Estimated by a model fitted to DFT

ThRh3(111)/HfH2(101) | ML-r2SCAN+rVV10 | work per unit area to separate the interface into two free surfaces: 3.1 J/m2
ZnSe(111)B/CaGeN2(110) | ML-r2SCAN+rVV10 | work per unit area to separate the interface into two free surfaces: 1.1 J/m2
Nb3Se4(10-10)/SrO(100) | ML-r2SCAN+rVV10 (remark: this method failed a lab check: work of separation) | work per unit area to separate the interface into two free surfaces: 0.9 J/m2
Ti3SiC2(10-12)/VB(001) | ML-r2SCAN+rVV10 | work per unit area to separate the interface into two free surfaces: 4.1 J/m2
Fm-3m Rh(100) on Pbcm CaNb2O4(100) | ML-r2SCAN+rVV10 (remark: this method failed a lab check: work of separation) | work per unit area to separate the interface into two free surfaces: 2.4 J/m2
cubic ZrO2(110)/Tm2O3(110) | ML-r2SCAN+rVV10 | work per unit area to separate the interface into two free surfaces: 2.9 J/m2
Fm-3m HfN(100) on Pm-3n Nb3Sn(110) | ML-r2SCAN+rVV10 | work per unit area to separate the interface into two free surfaces: 3.1 J/m2
CuInTe2(001)/AlP(100) | ML-r2SCAN+rVV10 | work per unit area to separate the interface into two free surfaces: 1.7 J/m2
V3B2(110)/Ca3SnO(110) | ML-r2SCAN+rVV10 (remark: this method failed a lab check: work of separation) | work per unit area to separate the interface into two free surfaces: 2 J/m2
Rh(110)/In4Sn3O12(100) | ML-r2SCAN+rVV10 (remark: this method failed a lab check: work of separation) | work per unit area to separate the interface into two free surfaces: 2 J/m2
trigonal La2O3(01-11)/Ge2ON2(110) | ML-r2SCAN+rVV10 | work per unit area to separate the interface into two free surfaces: 2 J/m2
MgSe2(110)/SiC2N4(110) | ML-r2SCAN+rVV10 | work per unit area to separate the interface into two free surfaces: 0.7 J/m2
CuAu3(111)/rhombohedral Ga2O3(0001) | ML-r2SCAN+rVV10 (remark: this method failed a lab check: work of separation) | work per unit area to separate the interface into two free surfaces: 1.1 J/m2
Rh(001)/Mo2C(111) (ζ-Fe2N type) interface | ML-r2SCAN+rVV10 (remark: this method has passed no lab check, and failed one on pairs that react) | reversible work per unit area to separate the interface into two free surfaces: 4.5 J/m2
Pnna BiNbO4(100) on P3121 GeO2(10-10) | ML-r2SCAN+rVV10 | work per unit area to separate the interface into two free surfaces: 2.1 J/m2
TaO2(101)/Ca(111) | ML-r2SCAN+rVV10 | work per unit area to separate the interface into two free surfaces: 1.7 J/m2
Cmcm NbB(010) on P63/mmc La(0001) | ML-r2SCAN+rVV10 | work per unit area to separate the interface into two free surfaces: 3.1 J/m2
PdCu3(110)/Cr(110) | ML-r2SCAN+rVV10 | work per unit area to separate the interface into two free surfaces: 3.8 J/m2
NbB(010)/IrGe(001) | ML-r2SCAN+rVV10 | work per unit area to separate the interface into two free surfaces: 4 J/m2
CuAu(101)/Ti-terminated CaTiO3(010) (orthorhombic perovskite type) interface | ML-r2SCAN+rVV10 (remark: this method failed a lab check: a work of adhesion's change between two substrates) | reversible work per unit area to separate the interface into two free surfaces: 0.9 J/m2
ThN(100)/TbHg(111) | ML-r2SCAN+rVV10 | work per unit area to separate the interface into two free surfaces: 2 J/m2
Pt3Si(11-1)/LaSn3(110) | ML-r2SCAN+rVV10 | work per unit area to separate the interface into two free surfaces: 2.5 J/m2
Be(0001)/LaB6(111) (calcium hexaboride type) interface | ML-r2SCAN+rVV10 (remark: this method has passed no lab check, and failed one on pairs that react) | reversible work per unit area to separate the interface into two free surfaces: 2.2 J/m2
CaMoO4(001)/cubic ZnS(110) | ML-r2SCAN+rVV10 | work per unit area to separate the interface into two free surfaces: 0.4 J/m2
V3B4(110)/IrSi(101) | ML-r2SCAN+rVV10 | work per unit area to separate the interface into two free surfaces: 3.6 J/m2
Li(100)/Ir3Ge7(110) | ML-r2SCAN+rVV10 | work per unit area to separate the interface into two free surfaces: 2.4 J/m2
C2/m Ni3Sn4(100) on P63/mmc Ti3SiC2(0001) | ML-r2SCAN+rVV10 | work per unit area to separate the interface into two free surfaces: 3.8 J/m2
Fm-3m HgPo(110) on Ama2 Sr2GeSe4(100) | ML-r2SCAN+rVV10 (remark: this method failed a lab check: work of separation) | work per unit area to separate the interface into two free surfaces: 0.7 J/m2
P63/mmc NiAs(10-10) on P63/mmc K3As(0001) | ML-r2SCAN+rVV10 (remark: this method failed a lab check: work of separation) | work per unit area to separate the interface into two free surfaces: 0.8 J/m2
LaSb(100)/Pt2Ge3(100) | ML-r2SCAN+rVV10 | work per unit area to separate the interface into two free surfaces: 1.7 J/m2
TbTe(100)/LaRh(001) | ML-r2SCAN+rVV10 | work per unit area to separate the interface into two free surfaces: 1.2 J/m2
monoclinic MoO2(100)/SnS2(0001) | ML-r2SCAN+rVV10 (remark: this method failed a lab check: work of separation) | work per unit area to separate the interface into two free surfaces: 0.5 J/m2